compound & space group & system & method & remark & result \\
\hline
Nb4In2C3 & P-3m1 & - & ML-r²SCAN & - & intraband plasma frequency 3.84 eV \\
Mg2CuAs2 & P3m1 & - & ML-evGW0 & - & predicted bandgap 0.28 eV \\
ZrPtPb & Pm & - & ML-r²SCAN & without LO-TO splitting & highest optical phonon frequency at Γ 182 cm⁻¹ \\
Al & - & isolated Pt solute atom & ML-r²SCAN & - & ΔH_sol (elemental solute reference) -2.11 eV \\
Mg4HfW2O12 & R-3 & - & ML-HSE & - & predicted bandgap 4.58 eV \\
Ti0.56Nb0.33Bi0.11O2.11 glass & - & - & ML-r²SCAN & a learned potential made the glass & low-frequency dielectric constant 29.7 \\
NaInHfO4(001) & P4122 & - & ML-r²SCAN & - & surface energy per unit area 1.07 J m⁻² \\
zircon-type ZrSiO4 & - & substitutional selenium on the oxygen site (Se(O)), under the most favorable growth conditions for the defect & ML-r²SCAN with HSE06 band edges & further charges may be stable & formation energy (EF = Eg/2) 3.33 eV \\
NaReO4 & Cmcm & (130) surface & an ML model of the study of adsorption in HSE06 (starting from r²SCAN's structures) & - & adsorption energy E_ads of F at the HSE06 level 2.38 eV \\
Pr2O2Te & P63/mmc & - & ML-r²SCAN+rVV10 & - & K0 96 GPa \\
Sr3ZnNiO6 & R-3c & - & ML-r²SCAN+U & - & average electron effective mass 7.6 m₀ \\
NaTlCaLu4O8 & P2/c & - & ML-r²SCAN & - & mh 1.45 m₀ \\
Ni5Rh2O8(001) & Immm & - & an ML model of the study of adsorption in HSE06+D4 (starting from r²SCAN's structures) & - & ΔE_ads(OH) at the HSE06-D4 level 0.23 eV \\
V2AlC/GaAs(100) interface & - & - & ML-r²SCAN with HSE06 band edges & this method failed a lab check & electron barrier height 0.48 eV \\
Pt3Sn(111) on top of CaTiO3(100) (orthorhombic perovskite structure) & - & - & ML-r²SCAN+rVV10 & this method failed a lab check & work of separation W_sep 0.87 J m⁻² \\
monolayer Bi2Te3 on Tl(0001) & - & - & ML-r²SCAN+rVV10 with HSE06 band edges & this method failed a lab check & electron barrier height -0.85 eV \\